According to ML-DFT-r2SCAN, Be<sub>4</sub>SiAsSb<sub>2</sub> (space group Pmm2, orthorhombic) has an incompressibility of 75 GPa.

At the ML model of a dielectric-dependent hybrid + spin-orbit coupling level, PbZr0.75Ti0.25O3/PbSnO3 on BaSnO3(001) (remark: this method failed a lab check) shows a valence-band offset (first layer minus the second layer) of 0.4 eV.

According to ML-r2SCAN+rVV10, Ba<sub>2</sub>Ag<sub>2</sub>SeS<sub>2</sub> (space group C2/m, monoclinic) (remark: without LO-TO splitting) has a highest phonon wavenumber at q = 0 (without LO–TO splitting) of 251 cm-1.

According to ML-r2SCAN with HSE06 band edges, V<sub>Te</sub> in ScBTe<sub>3</sub> (space group R-3c, rhombohedral) (remark: further charges may be stable) has a (1-/0) charge transition level above the VBM of 1.0 eV.

At the ML-DFT-r2SCAN level, amorphous AgSbSe (atomic ratio Ag:Sb:Se = 20:18:62) (remark: a learned potential made the glass) shows a static k value of 25.

At the ML-r2SCAN+U level, TmHf<sub>4</sub>Cu<sub>5</sub>RuO<sub>17</sub> (space group Im-3, cubic) shows an incompressibility of 216 GPa.

At the ML-r2SCAN+rVV10 level, Cu2Hg2SnO5 (space group R-3m) shows a Drude plasma frequency of 1.1 eV.

At the ML-r2SCAN+rVV10 with HSE06 band edges level, P2<sub>1</sub>2<sub>1</sub>2<sub>1</sub> ZnO<sub>2</sub>H<sub>2</sub>(001) with a Fm-3m PbS(100) overlayer shows a valence-band offset (film minus the substrate) of 3.0 eV.